Surrogate-model predictions (not calculations)

Formula, Symmetry, Method, Resistivity × MFP along the best axis [×10⁻¹⁶ Ω m²]
TiVS4, "C2/m, No. 12", ML-r²SCAN+rVV10, 27
BaCuInGe2, "I-4m2, No. 119", ML-DFT-r2SCAN, 35
Hf2Mg3Al4, Pm, ML-DFT-r2SCAN, 15
Fe4HfIr, "C2/m, No. 12", ML-DFT-r2SCAN, 11
Mg2Rh3Si, "R-3m, No. 166", ML-DFT-r2SCAN, 10
Sr2In3Al, "Cm, No. 8", ML-DFT-r2SCAN, 32
Cu4GeSb3Te8, "R-3m, No. 166", ML-r²SCAN+rVV10, 26
Ti2MnGa2, "P4/mbm, No. 127", ML-DFT-r2SCAN, 11
V5Ta4Mo, P4/mmm, ML-DFT-r2SCAN, 5.1
Ac5ScO6, "C2/m, No. 12", ML-DFT-r2SCAN, 18
CaSc3Ni8, "R3m, No. 160", ML-DFT-r2SCAN, 14
Mn3CoCuS8, P-1, ML-DFT-r2SCAN, 46
ScIn4ZnGa2, P-3m1, ML-DFT-r2SCAN, 11
Y3Si2Sb, "P-3m1, No. 164", ML-r²SCAN+rVV10, 31
Mn2V9As13, "Cccm, No. 66", ML-r²SCAN+rVV10, 29
Hf2ZrPd4Si4, "Immm, No. 71", ML-DFT-r2SCAN, 50
Y2Rh2Ge, "Fdd2, No. 43", ML-DFT-r2SCAN, 20
Ga3Si3Ge4B2Ru6, "R3m, No. 160", ML-DFT-r2SCAN, 26
Cr2NiCuN, "P4/mmm, No. 123", ML-DFT-r2SCAN, 16
Hg2TaTe3, "P2_1/m, No. 11", ML-r²SCAN+rVV10, 23
Hf2Sn7Ru8Au6, "R-3m, No. 166", ML-DFT-r2SCAN, 25
Ta5Pd2, "I4/mmm, No. 139", ML-DFT-r2SCAN, 8
Mn11Hg2P2Pd7, "P-42m, No. 111", ML-DFT-r2SCAN, 21
Zr3Pd4As4, "Immm, No. 71", ML-DFT-r2SCAN, 33